Estimated by a model fitted to DFT

1. P63mc AlN(10-10) on P-31m BaSb2O6(10-11): ML-predicted r2SCAN+rVV10 work of separation per unit area 2.3 J/m2
2. monoclinic Ni$_{3}$Sn$_{4}$(100) on top of hexagonal YCu$_{5}$(10$\bar{1}$0): ML-predicted r2SCAN+rVV10 work of separation per unit area 3.4 J/m2
3. I4/mmm HfH2(101) on I-42m Zr3GeO8(001): ML-predicted r2SCAN+rVV10 (remark: this method failed a lab check: work of separation) work of separation per unit area 1.7 J/m2
4. hexagonal Ta$_{2}$GaC(0001) on top of tetragonal Sn(100): ML-predicted r2SCAN+rVV10 work of separation per unit area 3.2 J/m2
5. trigonal Sm$_{2}$O$_{2}$S(0001) on top of rhombohedral SbI$_{3}$(0001): ML-predicted r2SCAN+rVV10 work of separation per unit area 0.3 J/m2
6. monoclinic Hf$_{2}$Te(001) on top of tetragonal Cr$_{5}$B$_{3}$(001): ML-predicted r2SCAN+rVV10 work of separation per unit area 2.7 J/m2
7. rutile-type RuO$_{2}$(100) on top of B2 YbIn(100): ML-predicted r2SCAN+rVV10 work of separation per unit area 3.3 J/m2
8. Pnma SrGd2O4(001) on Fm-3m MgO(100): ML-predicted r2SCAN+rVV10 work of separation per unit area 0.6 J/m2
9. Fm-3m Pt(111) on Fm-3m Co2FeSi(110): ML-predicted r2SCAN+rVV10 work of separation per unit area 4.7 J/m2
10. D03-ordered Fe$_{3}$Al(100) on top of β-Co(111): ML-predicted r2SCAN+rVV10 work of separation per unit area 4.7 J/m2
11. P63/mmc Zn(0001) on P213 FeSi(100): ML-predicted r2SCAN+rVV10 (remark: this method failed a lab check: work of separation) work of separation per unit area 2.6 J/m2
12. TaN(10$\bar{1}$1) [P$\bar{6}$2m] on top of tetragonal ZrH$_{2}$(101): ML-predicted r2SCAN+rVV10 work of separation per unit area 2.9 J/m2
13. Mg(0001) on HfO2(210) (polar orthorhombic hafnia structure): ML-predicted r2SCAN+rVV10 (remark: this method failed a lab check: a work of adhesion's change between two substrates) interface separation energy 1.2 J/m2
14. body-centered cubic Mo(100) on top of wurtzite-stannite Cu$_{2}$CdSiSe$_{4}$(010): ML-predicted r2SCAN+rVV10 (remark: this method failed a lab check: work of separation) work of separation per unit area 2.5 J/m2
15. tetragonal ScVO$_{4}$(100) on top of trigonal La$_{2}$O$_{3}$(0001): ML-predicted r2SCAN+rVV10 work of separation per unit area 0.9 J/m2
16. Pt$_{3}$Sn(111)/polar orthorhombic hafnia-structured HfO$_{2}$(110): ML-predicted r2SCAN+rVV10 (remark: this method failed a lab check: a work of adhesion's change between two substrates) interface separation energy 1.5 J/m2
17. cubic LiCl(100) on top of cubic BaZrO$_{3}$(110): ML-predicted r2SCAN+rVV10 work of separation per unit area 0.9 J/m2
18. cubic MgPd(110) on top of trigonal Mg$_{3}$Sb$_{2}$(10$\bar{1}$1): ML-predicted r2SCAN+rVV10 (remark: this method failed a lab check: work of separation) work of separation per unit area 1.3 J/m2
19. α-Ti$_{3}$AlC$_{2}$(0001) on top of hexagonal HfB$_{2}$(0001): ML-predicted r2SCAN+rVV10 work of separation per unit area 7.8 J/m2
20. hexagonal AlB$_{2}$(10$\bar{1}$1) on top of tetragonal Cs$_{2}$HgO$_{2}$(101): ML-predicted r2SCAN+rVV10 (remark: this method failed a lab check: work of separation) work of separation per unit area 0.3 J/m2
21. half-Heusler DyNiSb(110) on top of orthorhombic KAs(001): ML-predicted r2SCAN+rVV10 work of separation per unit area 0.9 J/m2
22. cubic VN(100) on top of anti-ThCr2Si2-type Gd$_{2}$BiO$_{2}$(103): ML-predicted r2SCAN+rVV10 work of separation per unit area 1.5 J/m2
23. cubic ScPt$_{3}$(100) on top of cubic CsH(100): ML-predicted r2SCAN+rVV10 (remark: this method failed a lab check: work of separation) work of separation per unit area 1.6 J/m2
24. orthorhombic PdGe(011) on top of TiO$_{2}$(100) [P4$_{2}$/mnm]: ML-predicted r2SCAN+rVV10 (remark: this method failed a lab check: work of separation) work of separation per unit area 0.6 J/m2